Values estimated by a neural network for possibly hypothetical materials (not calculations):

We ran ML-DFT-r2SCAN on La3Eu9Co12H38 in Pn-3m and found that its modulus of the electron spin polarization P(E_F) is 70.3 %.